A fitted model's guesses for materials that may not exist (not simulated directly).

ML-HSE06 hybrid DFT run on Sr2(SO4)2·H2O (#152) finished: estimated band gap = 7.59 eV
ML-r2SCAN+rVV10 run on I4/mmm Bi2O2Se (101)/Fdd2 Sr3As4 (010) interface (remark: this method failed a lab check) finished: work of separation = 0.79 J m-2
an ML model of a dielectric-dependent hybrid + spin-orbit coupling run on β-Al1.25In0.5Ga0.25O3/β-AlxIn1−xGaO3 (x = 0.75) heterojunction, coherently strained to (010)-oriented β-Ga2O3 (remark: this method failed a lab check) finished: hole barrier from β-Al1.25In0.5Ga0.25O3 into β-Al0.75In0.25GaO3 = -0.16 eV
ML-r2SCAN meta-GGA run on (113) Na3ZnHP2O8 surface (#2), from the bulk band edges finished: valence band maximum below the vacuum level = 6.60 eV
ML-r2SCAN meta-GGA run on NaTlTe2 (Cmc21) finished: high-frequency dielectric constant = 9.9
ML-r2SCAN+rVV10 with HSE06 band edges run on P4/nmm ZrS(001) on I41/amd YPO4(110) (remark: this method failed a lab check) finished: n-type Schottky barrier height = 2.34 eV
ML-r2SCAN+D3 run on Ga10Sb15Te18S57 glass (remark: a learned potential made the glass) finished: ΔE_form = -0.19 eV atom⁻¹
ML-r2SCAN meta-GGA run on amorphous Zr62Al34Mg4 oxynitride with 33% N (remark: a learned potential made the glass) finished: static relative permittivity = 21.0
ML-r2SCAN+rVV10 run on NiAs2Te5 (#143) finished: ΔE_f = -0.03 eV atom⁻¹
ML-HSE06 hybrid DFT run on SrZn2GaSi (#44) finished: estimated band gap = 0.00 eV
ML-r2SCAN meta-GGA run on Hf2S3 (#11) finished: bulk modulus K = 81 GPa
ML-r2SCAN meta-GGA run on Ni2Sb3H (#166) finished: ΔE_f = -0.07 eV atom⁻¹
ML-r2SCAN+rVV10 run on (HfO2)0.74(MgO)0.16(ZrO2)0.1 glass (remark: a learned potential made the glass) finished: per-atom formation energy = -3.64 eV atom⁻¹
ML-r2SCAN+rVV10 run on P4_2/mnm CoGa3 (001)/Pm-3m BaSnO3 (100) interface (remark: this method failed a lab check) finished: work of separation = 2.15 J m-2
ML-r2SCAN meta-GGA run on (100) TiTa3C4 surface (#65) finished: electron work function = 3.55 eV
ML-r2SCAN+rVV10 run on Pd3GaSnSe2 (Pnma) finished: bulk modulus K = 88 GPa